These calculated values have been blurred a little, so none is exact

polar orthorhombic HfO$_{2}$ (space group #29), O monovacancy complexed with substitutional Al on the Hf site | approximate HSE06 | binding energy for Al$_\text{Hf}^{-}$ + V$_\text{O}^{2+}$ → (Al$_\text{Hf}$-V$_\text{O}$)$^{+}$ (isolated defects minus complex): 1.14 eV
4H-SiC (space group P63mc), Mg on Si's site next to P on C's site | approximate HSE06 | binding energy for Mg$_\text{Si}^{-}$ + P$_\text{C}^{+}$ → (Mg$_\text{Si}$-P$_\text{C}$)$^{0}$ (isolated defects minus complex): 0.52 eV
monoclinic ZrO2 (space group P21/c), interstitial H next to interstitial O | approximate HSE06 | binding energy for neutral defects (isolated defects minus complex): 2.3 eV
GaN, substitutional Li on the Ga site complexed with substitutional C on the N site | approximate HSE06 (remark: C_N–Li_Ga can rearrange into a lower defect) | binding energy for neutral defects (isolated defects minus complex): 1.04 eV